Estimates, from a fitted model

# ML-estimated Debye temperature Θ_D [kelvins]; ML-estimated bulk modulus B [GPa]; ML-estimated Young's modulus [GPa]
I4mm BaSbGe$_{3}$ | 238, 49, 65
B$_{2}$Mo$_{2}$Rh | 557, 310, 410
Ba$_{3}$Fe$_{2}$S$_{3}$Se$_{12}$ | 191, 27, 35
NaSnSbS$_{5}$ | 218, 25, 34
NiGe2P3 | 417, 100, 130
GeCl$_{2}$ | 184, 19, 23
Ta2Fe4Ni2SeO10 | 384, 160, 150
KMn$_{3}$ | 240, 31, 45
Fm-3m Na2RbSc0.99Rh0.01F6 | 368, 42, 58
NaAgMg2N2 | 424, 80, 120
CaNi | 279, 49, 56
GdPdGe | 258, 110, 120
Sr$_{2}$CuTe$_{0.56}$W$_{0.44}$O$_{6}$ | 396, 130, 150
InNi2P | 327, 140, 150
Ba2Al5O6 | 476, 100, 160
Nb3Ru | 393, 220, 240